Surrogate-model predictions

compound, theory, remark, result
P42/mnm TaO2(100) on R-3 ZnSnF6(01-12), estimated r2SCAN+rVV10, this method failed a lab check: work of separation, work of interfacial separation 1.3 J/m²
La(001) in contact with CaMoO4(001) (scheelite type), estimated r2SCAN+rVV10, this method failed a lab check: a work of adhesion's change between two substrates, work of separation (WoS) 1.6 J/m²
CsCl-type LiTl(110)/L12 NbIr3(110) interface, estimated r2SCAN+rVV10, -, work of interfacial separation 3.3 J/m²
rhombohedral GaF3(01-12)/layered LiNbO2(0001) interface, estimated r2SCAN+rVV10, -, work of interfacial separation 1.2 J/m²
P-31m PbSb2O6(11-20) on Fm-3m HfO2(111), estimated r2SCAN+rVV10, -, work of interfacial separation 1.8 J/m²
β-ZrMo2O8(20-1)/orthorhombic Rb2Se3(110) interface, estimated r2SCAN+rVV10, -, work of interfacial separation 0.7 J/m²
orthorhombic KO(010)/orthorhombic CaSc2O4(001) interface, estimated r2SCAN+rVV10, -, work of interfacial separation 0.8 J/m²
hexagonal NbAu2(11-20)/cubic InP(100) interface, estimated r2SCAN+rVV10, this method failed a lab check: work of separation, work of interfacial separation 2.9 J/m²
Fm-3m LiCl(100) on Pnma NdBO3(101), estimated r2SCAN+rVV10, -, work of interfacial separation 0.6 J/m²
orthorhombic VB(010)/cubic ZrO2(110) interface, estimated r2SCAN+rVV10, this method failed a lab check: work of separation, work of interfacial separation 2.5 J/m²
I4/mmm WSi2(101) on I41/amd YVO4(110), estimated r2SCAN+rVV10, this method failed a lab check: work of separation, work of interfacial separation 0.9 J/m²
tetragonal ZrAl3(001)/rhombohedral Bi4Te3(10-11) interface, estimated r2SCAN+rVV10, this method failed a lab check: work of separation, work of interfacial separation 1.5 J/m²